Estimates, from a fitted model

# ML-estimated heat of formation [eV per atom]; ML-estimated volume per atom [Å³]; ML-estimated highest phonon frequency [THz]; ML-estimated compression modulus [GPa]
Na6Sn2Te7 = -0.74 33.2 6.4 16.6
Co2N3 = 0.19 9.53 28 180
Sr2Ni3Te2O9 = -1.8 13.88 22 78
Al2RhNi = -0.8 12.73 10 181
GdSb3 = -0.66 27.2 4.8 54
MnLa2SrO5 = -3.2 15.05 20 112
ZrZn2O4 = -2.7 11.71 21 160
potassium hexachloroplumbate = -1.5 28.7 8.8 13.5
LaP6Pd14Pt3 = -0.63 15.03 11 169
TbSe3 = -1.3 24.0 7.1 51
SrTe2O6 = -1.8 13.87 23 92
NaSr3H2N3 = -0.72 15.80 61 54
Ce3Al0.6Ga0.4N0.95 (Pm-3m) = -0.9 24.3 11 70
Na4Ge24 (Cmcm) = -0.02 22.1 8.4 58
Ag2CdBr2I2 = -0.63 33.0 5.2 13.3
LuPd5 = -0.51 16.77 7.5 159
Cu(GaO2)2 (Fd-3m) = -1.8 10.25 22 184
RbIAg2F2 (Pca2_1) = -1.4 23.5 9.6 24.8
MgAl2Pt = -0.74 16.06 11 118
cerium(IV) germanate = -2.8 12.67 23 171
Ti4N2O5 = -2.7 10.21 23 222
CrGaO3 = -2.3 9.72 21 220
Ti0.92V0.08H1.5 = -0.46 8.16 42 130
CaAl2VF14 = -3.5 12.90 23 36.2